Estimates for ideal, clean interfaces

crystal; method; remark; work of separation per unit area [J/m^2]
P4/mmm TiAl(110) on P-4m2 AlInP2(112) [zincblende (110)]; ML-predicted r²SCAN+rVV10; this method failed a lab check: work of separation; 1.88
Te(10-10) [P3121]/CaSO4(001) [Cmcm] stack; ML-predicted r²SCAN+rVV10; -; 0.21
NbSe2(0001) [P63/mmc]/BP(100) [F-43m] stack; ML-predicted r²SCAN+rVV10; this method failed a lab check: work of separation; 1.02
Ca3V2O8(201) [C2/m]/Ga2O3(01-12) [R-3c] stack; ML-predicted r²SCAN+rVV10; -; 1.19
Pm-3m YbHg(100) on I-4 ZnAl2Se4(001); ML-predicted r²SCAN+rVV10; this method failed a lab check: work of separation; 2.03
NbGa3(101) [I4/mmm]/Li2Se(111) [Fm-3m] stack; ML-predicted r²SCAN+rVV10; this method failed a lab check: work of separation; 0.81
FePd(101) [P4/mmm]/Y2C(0001) [R-3m] stack; ML-predicted r²SCAN+rVV10; -; 3.18
ErMg(111) [Pm-3m]/GaN(10-10) [P63mc] stack; ML-predicted r²SCAN+rVV10; this method failed a lab check: work of separation; 2.82
Ta2Ni(110) [I4/mcm]/Ni3Ge(111) [Pm-3m] stack; ML-predicted r²SCAN+rVV10; -; 5.26
Cu6Sn5(100) [C2/c]/GaF3(10-14) [R-3c] stack; ML-predicted r²SCAN+rVV10; this method failed a lab check: work of separation; 0.65
TiSi2(010) [Fddd]/BaSb2O6(11-20) [P-31m] stack; ML-predicted r²SCAN+rVV10; this method failed a lab check: work of separation; 2.82
P-62m TaN(10-10) on P4/nmm ZrSiS(001); ML-predicted r²SCAN+rVV10; -; 2.01